Formula	Symmetry	System	Functional	Remark	Result
BaLa3Ag2P3O14	P-1	-	ML-r2SCAN	-	shear modulus 32.2 GPa
Mg4Ta2O9	P-3c1, #165	Mg and Ta on each other's sites, charge: 0	ML-r2SCAN	-	energy to exchange two nearby atoms 2.10 eV
Li5MnF8	Cmmm, #65	-	ML-r²SCAN+U	-	bulk modulus 59 GPa
IrCoAl3	Cmmm, #65	neutral iridium vacancy, Ir-rich	ML-r2SCAN	-	formation energy 3.12 eV
LaScO3/SrHf0.75Sn0.25O3, (001) orientation, at the in-plane lattice constant of SrHf0.75Sn0.25O3	-	-	an ML model of a dielectric-dependent hybrid + spin-orbit coupling	this method failed a lab check	hole barrier from the first layer into the second 0.62 eV
SrNi(TeO4)2	R-3, #148	-	ML-r²SCAN+U and HSE06	-	static dielectric constant 13.4
amorphous SiO2 with a Be3Cd metal gate	-	-	ML-r2SCAN	a learned potential made the glass	unrelaxed work of separation 1.05 J/m²
KB3Se5	Pna21, #33	-	ML-r2SCAN	-	hole mass 2.35 m_e
6H-SiC(0001)–TiIr3 interface	-	-	ML-r²SCAN with HSE06 band edges	this method failed a lab check	electron barrier 1.33 eV
amorphous HfSiO4 with a Zn3Hf metal gate	-	-	ML-r2SCAN	a learned potential made the glass	unrelaxed work of separation 0.89 J/m²
C22H28N2O4	P-1	-	ML-r²SCAN+rVV10	-	formation energy -0.21 eV per atom
GaSb/AlGaSb (Al fraction 0.8125), (001) orientation, at the in-plane lattice constant of Al0.9375Ga0.0625Sb	-	-	ML-HSE06 + spin-orbit coupling	this method failed a lab check	hole barrier from the first layer into the second 0.41 eV